| compound | method | interface dipole Δ [eV] |
|---|---|---|
| Cr$_{2}$O$_{3}$ (10$\bar{1}$1) on a Bi$_{2}$Se$_{3}$O$_{10}$ (100) substrate | ML-r2SCAN+rVV10 | -0.85 |